Estimates for ideal, clean interfaces

Crystal & Theory & Remark & Work of separation per unit area [J/m²] \\
\hline
Pm-3n V3Ge(100) on I41/amd ScVO4(110) & ML-estimated r2SCAN+rVV10 & this method failed a lab check: work of separation & 2.35 \\